film of M'-type GdTaO4(010) on cubic PbSe(100) | ML-r²SCAN+rVV10 | interface dipole 0.1 eV
I4mm Pb2ZrTiO6(100) [perovskite (110)] on P4bm Ba2TiSi2O8(110), fit 2 | ML-r²SCAN+rVV10 | interface dipole 0.7 eV
film of orthorhombic Sr2Ta2O7(010) on monoclinic Y2S3(10-1) | ML-r²SCAN+rVV10 | interface dipole -1.2 eV
film of trigonal SiO2(10-10) on trigonal SiO2(01-11) | ML-r²SCAN+rVV10 | interface dipole -0.1 eV
film of α-Co2Si(001) on rhombohedral Bi2Se3(0001) | ML-r²SCAN+rVV10 | interface dipole -0.3 eV
film of fcc Cu(100) on rhombohedral MoS2(0001) | ML-r²SCAN+rVV10 | interface dipole -0.2 eV
P-3m1 MgI2(0001) on P41212 TeO2(100) | ML-r²SCAN+rVV10 | interface dipole -0.1 eV
film of cubic RbF(100) on matlockite-type NdOCl(001) | ML-r²SCAN+rVV10 | interface dipole -0.4 eV